Estimates, from a fitted model

For each compound: ML-estimated a-axis lattice constant [Å]; ML-estimated highest Γ-point phonon frequency [wavenumbers]; ML-estimated coefficient of thermal conductivity [W/mK]; ML-estimated Young's modulus [GPa]; ML-estimated volume per atom [Å^3]
cubic Co<sub>2</sub>Fe<sub>0.21</sub>Cr<sub>0.79</sub>Si (Fm-3m), 5.82 350 16.9 270 11.14
NiRh3 (Pm-3m), 3.54 240 94 310 13.16
hexagonal Lu<sub>8.2</sub>PdCd<sub>4.8</sub> (P6<sub>3</sub>/mmc), 9.3 170 11.2 90 25.0
K2Ga2B2Se7 (P321), 9.2 750 1.09 28 26.5
rhombohedral Sr<sub>3</sub>LaRhO<sub>6</sub> (R-3c), 9.3 590 1.48 150 14.78
cubic Tm<sub>4</sub>TlNi (F-43m), 10.7 180 5.8 80 24.8
SmNi₂Ga₂ (I4/mmm, #139), 4.12 240 20.0 100 16.73
rhombohedral Zn<sub>1.8</sub>Mg<sub>0.2</sub>Ni<sub>3</sub>Ge (R-3m), 6.4 330 32.1 160 12.70
BaTiN₂ (Fm-3m, #225), 4.19 790 5.3 130 16.19
tetragonal RbNb<sub>3</sub>Cu<sub>2</sub>O<sub>10</sub> (P4/mmm), 5.48 870 2.51 140 13.35
AgIr (Pm-3m), 3.08 180 46.7 190 15.31
EuPtSb2 (P4/nmm), 4.61 170 8.0 77 24.7
La0.74Nd0.26B6 (Pm-3m), 4.41 1200 83 290 10.28
tetragonal KScN<sub>2</sub> (P4<sub>2</sub>/mmc), 4.88 1000 5.9 90 17.19
PrMg2Ni9 (P63/mmc), 5.09 330 18.8 160 13.61
rhombohedral AgEuO<sub>2</sub> (R-3m), 3.66 550 4.20 79 17.23
tetragonal Sn<sub>0.36</sub>Ir<sub>0.64</sub>O<sub>2</sub> (P4<sub>2</sub>/mnm), 4.54 770 32.8 250 11.13
tetragonal SnBrF (P4/nmm), 4.29 320 0.86 27 23.5
cubic YbFeO<sub>4</sub> (F-43m), 7.6 690 4.36 170 11.26
rhombohedral Al<sub>2</sub>SeOF<sub>2</sub> (R-3m), 4.21 760 4.19 120 14.14
cubic Ba<sub>2</sub>FeMo<sub>0.66</sub>W<sub>0.34</sub>O<sub>6</sub> (Fm-3m), 8.0 780 2.14 150 13.28
hexagonal CeMoGe<sub>3</sub> (P6<sub>3</sub>/mmc), 6.9 290 2.92 150 19.04
LuSn4Al8 (I4/mmm), 7.0 310 21.2 80 21.0
Cu2ZnGe0.84Si0.16Se4 (I-42m), 5.60 360 2.54 75 21.6